Estimated by a model fitted to DFT

## film of LaRh (001) on Ta2B (001)
ML-estimated r2SCAN+rVV10 results
work of separation: 3.06 J/m²